1. Fm-3m KI(110) on Pnma GeS(100), fit 3: ML-r2SCAN+rVV10 with HSE06 band edges Ev(KI) - Ev(GeS) -1.13 eV
2. ZnNaNbO4·2H2O (space group P212121): ML-HSE06 estimated electronic band gap 5.72 eV
3. Ba2Sr2As2O (space group I4/mmm): ML-r2SCAN+rVV10 effective mass (holes) 0.42 mₑ
4. AgTlSnS4 (space group Imma, No. 74): ML-HSE06 with spin-orbit coupling estimated electronic band gap 0.91 eV